Machine-learning estimates, not calculations

compound & theory & remark & work of interfacial separation [J m⁻²] \\
\hline
AgCl (110) [Fm-3m] covered by NbAs2 (001) [C2/m] & ML-r2SCAN+rVV10 & this method failed a lab check: work of separation & 1.5 \\
Ba2Nb5O9 (001) [P4/mmm] covered by Ir (100) [Fm-3m] & ML-r2SCAN+rVV10 & - & 2.5 \\